Rough figures, taken from calculations and perturbed at random.

In this work, the conduction offset (film less substrate) for Pnma Sb₂Se₃ (100) grown on P4̄m2 HgCdTe₂ (100) [zincblende (110)] at the approximate r2SCAN+rVV10 with HSE06 band edges level is about 0.37 eV.
At the approximate r2SCAN+rVV10 with HSE06 band edges level, the conduction offset (film less substrate) for Pnnm PtO₂ (100) grown on I4/mmm Ca₄Bi₂O (001) is about -0.53 eV.
For I4̄2m Cu₂CdGeSe₄ (001) grown on F4̄3m CdS (100), approximate r2SCAN+rVV10 with HSE06 band edges gives the conduction offset (film less substrate) as -0.3 eV.
Property: conduction offset (film less substrate); system: F-43m BP(110) on Fm-3m SnTe(110); approximate r2SCAN+rVV10 with HSE06 band edges value: about 1.27 eV.
System: Amm2 BaTiO3(010) on R-3m KBiS2(10-14); functional: approximate r2SCAN+rVV10 with HSE06 band edges; conduction offset (film less substrate): 0.24 eV.
For Fm-3m BaS(100) on P21/c La2SiO5(010), we find the approximate r2SCAN+rVV10 with HSE06 band edges conduction offset (film less substrate) to be -1.84 eV.
Note on Fm-3m CeO2(110) on Pm-3m KTaO3(110): conduction offset (film less substrate) with approximate r2SCAN+rVV10 with HSE06 band edges is 1.64 eV.
